A fitted model's guesses for real and hypothetical materials (not simulated directly).

[ML-r2SCAN] amorphous Al2O3/Mo3Tc interface (remark: a learned potential made the glass): unrelaxed work of adhesion = 2.3 J m⁻²
[ML-r2SCAN] amorphous HfSiO4/Y3Nb interface (remark: a learned potential made the glass): unrelaxed work of adhesion = 3.2 J m⁻²
[ML-r2SCAN] amorphous HfO2/crystalline PtC interface, with 2 O/nm² at the interface (remark: a learned potential made the glass): unrelaxed work of adhesion = 2.7 J m⁻²
[ML-r2SCAN] BaNb on amorphous SiO2 (remark: a learned potential made the glass): unrelaxed work of adhesion = 2.5 J m⁻²
[ML-r2SCAN] amorphous Al2O3/In3Pb interface (remark: a learned potential made the glass): unrelaxed work of adhesion = 0.4 J m⁻²
[ML-r2SCAN] amorphous HfO2/largely disordered Ca3Ni interface (remark: a learned potential made the glass): unrelaxed work of adhesion = 3.1 J m⁻²
[ML-r2SCAN] Ti3Ta on amorphous SiO2 (remark: a learned potential made the glass): unrelaxed work of adhesion = 3.4 J m⁻²
[ML-r2SCAN] amorphous Al2O3/largely disordered IrTi interface (remark: a learned potential made the glass): unrelaxed work of adhesion = 3.8 J m⁻²